Predictions of a model fitted to DFT (not calculations):

Ta2ReMn (Fm-3m), (110) surface; ML-r²SCAN+rVV10; surface energy: 3.6 J/m²
Na2SbAsSe4 (001) surface (C2); ML-r²SCAN+rVV10; surface energy: 0.3 J/m²
PbMg4Ti5O16 (010) surface (Cm); ML-r2SCAN meta-GGA; surface energy: 1.2 J/m²
V4ON6 (Pnnm), (011) surface; ML-r2SCAN meta-GGA; surface energy: 0.8 J/m²
SrMo2O7 (-112) surface (P-1); ML-r2SCAN meta-GGA; surface energy: 0.3 J/m²
SrFeV(PO4)2 (P-1), (010) surface; ML-r²SCAN+U; surface energy: 0.8 J/m²
CaSrLaGaSnO3 (113) surface (P4/nmm); ML-r2SCAN meta-GGA; surface energy: 0.7 J/m²
Ni3B (121) surface (Pnma); ML-r2SCAN meta-GGA; surface energy: 2.5 J/m²